Surrogate-model predictions

Within ML-HSE06, a complex of silver replacing a hafnium atom and interstitial fluorine in baddeleyite-type HfO2 is found to have a binding energy (positive if they attract) (Ag_Hf(-3) + F_i(-1) → Ag_Hf–F_i(-4)) of -0.09 eV.